Values estimated by a neural network for materials that may not exist (not calculations)

Calculations on a-Si-Sc-Sr-O-N (cation ratio Si:Sc:Sr = 70:15:15, N/(N+O) = 0.18) with ML-r2SCAN (remark: a learned potential made the glass) yield an estimated gap with tail states of 3.56 eV.

With ML-r2SCAN+D3, we obtain for amorphous Ge36As30Ga8Se26 (remark: a learned potential made the glass) an estimated gap without tail states of 1.34 eV.